the AlN/In0.0625Al0.75Ga0.1875N heterojunction on GaN(0001) was studied in ML-HSE06 with spin–orbit coupling (remark: this method failed a lab check), where its hole barrier from the first layer into the second equals -0.1 eV.

Within ML-HSE06 with spin–orbit coupling, the AlxIn1−xSb (x = 0.25)/InxAl1−xSb (x = 0.1875) heterojunction on InAs0.4375Sb0.5625(001) (remark: this method failed a lab check) is found to have a hole barrier from the first layer into the second of 0.2 eV.